Estimates, from a fitted model

Columns: ML-estimated bulk modulus [GPa]; ML-estimated formation enthalpy [eV/atom]
ScLuO3: 180 -3.91
EuAg$_9$Ge$_4$ (europium silver germanide) (I4/mcm): 80 -0.12
C$_{0.99}$N$_{0.01}$ (Fd-3m): 420 -0.02
Ni0.9Pd0.1S: 110 -0.50
intermetallic HfFeAu: 170 -0.42
BiMnO(TaO$_4$): 100 -2.28
Cr$_5$Se$_2$ (chromium selenide): 100 -0.31
NaH0.3F0.7 (Fm-3m): 38 -2.17